Estimates for ideal, clean interfaces

{"compound": "Fm-3m Ag(111) deposited on P213 CoSi(111)", "method": "ML-estimated r²SCAN+rVV10", "ideal work of separation (W_sep) [J m-2]": 2.27}
{"compound": "P4/mbm Hf3Si2(110) deposited on Fm-3m BaTe(100)", "method": "ML-estimated r²SCAN+rVV10", "remark": "this method failed a lab check: work of separation", "ideal work of separation (W_sep) [J m-2]": 1.15}
{"compound": "Pm-3m ScAl3(100) deposited on P63/mmc RhTe(10-10)", "method": "ML-estimated r²SCAN+rVV10", "ideal work of separation (W_sep) [J m-2]": 1.93}
{"compound": "Pm-3m Ca3SnO(110) deposited on R-3m Ba3Nb2O8(01-12)", "method": "ML-estimated r²SCAN+rVV10", "ideal work of separation (W_sep) [J m-2]": 0.71}
{"compound": "Pm-3m ErMg(110) deposited on P6222 NbGe2(10-11)", "method": "ML-estimated r²SCAN+rVV10", "ideal work of separation (W_sep) [J m-2]": 2.77}
{"compound": "Pm-3n V3Sn(100) deposited on I4/mcm Nb5Si3(100)", "method": "ML-estimated r²SCAN+rVV10", "ideal work of separation (W_sep) [J m-2]": 4.25}
{"compound": "Pnnm PtO2(100) on R-3c LaAlO3(10-14)", "method": "ML-estimated r²SCAN+rVV10", "ideal work of separation (W_sep) [J m-2]": 3.02}
{"compound": "CoAl(110) in contact with Si-terminated Mo3Si(110)", "method": "ML-estimated r²SCAN+rVV10", "remark": "this method has passed no lab check, and failed one on pairs that react", "separation work [J m-2]": 3.75}
{"compound": "P-6m2 ZrTe(10-11) deposited on Pm-3m ThTe(100)", "method": "ML-estimated r²SCAN+rVV10", "ideal work of separation (W_sep) [J m-2]": 2.48}
{"compound": "Pbcn FeAl3Si2(001) deposited on Pm-3m NdZn(100)", "method": "ML-estimated r²SCAN+rVV10", "ideal work of separation (W_sep) [J m-2]": 3.04}
{"compound": "I4/mcm W2B(101) deposited on I41md NbP(001)", "method": "ML-estimated r²SCAN+rVV10", "ideal work of separation (W_sep) [J m-2]": 4.57}
{"compound": "Fm-3m ZrO2(111) on P63mc InN(0001)A", "method": "ML-estimated r²SCAN+rVV10", "ideal work of separation (W_sep) [J m-2]": 1.74}
{"compound": "C2/m TaTe2(20-1) deposited on Fm-3m NiSi2(111)", "method": "ML-estimated r²SCAN+rVV10", "ideal work of separation (W_sep) [J m-2]": 0.69}
{"compound": "P63/mmc TiSe(10-10) deposited on Pm-3m Ca3BiN(110)", "method": "ML-estimated r²SCAN+rVV10", "remark": "this method failed a lab check: work of separation", "ideal work of separation (W_sep) [J m-2]": 0.7}
{"compound": "I4/mmm VNi3(001) deposited on Pm-3m NdHg(100)", "method": "ML-estimated r²SCAN+rVV10", "ideal work of separation (W_sep) [J m-2]": 3.44}
{"compound": "I4/mcm Ni2B(101) deposited on C2/c GdNbO4(110)", "method": "ML-estimated r²SCAN+rVV10", "remark": "this method failed a lab check: work of separation", "ideal work of separation (W_sep) [J m-2]": 1.33}
{"compound": "P63/mmc Tc(10-10) deposited on P-31m Ta2N(10-10)", "method": "ML-estimated r²SCAN+rVV10", "ideal work of separation (W_sep) [J m-2]": 4.53}
{"compound": "P63/mmc Zn(0001) deposited on I4/mmm La2O2Te(101)", "method": "ML-estimated r²SCAN+rVV10", "remark": "this method failed a lab check: work of separation", "ideal work of separation (W_sep) [J m-2]": 0.69}
{"compound": "R-3m Bi3Se4(0001) deposited on I41/a CaWO4(001)", "method": "ML-estimated r²SCAN+rVV10", "remark": "this method failed a lab check: work of separation", "ideal work of separation (W_sep) [J m-2]": 0.29}
{"compound": "Cmcm BaPd(010) deposited on Fm-3m Li2Te(110)", "method": "ML-estimated r²SCAN+rVV10", "remark": "this method failed a lab check: work of separation", "ideal work of separation (W_sep) [J m-2]": 0.49}
{"compound": "Fd-3m ZrMo2(110) deposited on P42/mnm MoO2(101)", "method": "ML-estimated r²SCAN+rVV10", "ideal work of separation (W_sep) [J m-2]": 3.98}
{"compound": "P-6m2 WC(10-11) deposited on P42/mnm TiO2(100)", "method": "ML-estimated r²SCAN+rVV10", "remark": "this method failed a lab check: work of separation", "ideal work of separation (W_sep) [J m-2]": 2.21}
{"compound": "RuAl(110) in contact with B-terminated TaB2(0001)", "method": "ML-estimated r²SCAN+rVV10", "remark": "this method has passed no lab check, and failed one on pairs that react", "separation work [J m-2]": 4.07}
{"compound": "P63/mmc C(0001) deposited on Pm-3m TiRe(100)", "method": "ML-estimated r²SCAN+rVV10", "ideal work of separation (W_sep) [J m-2]": 2.04}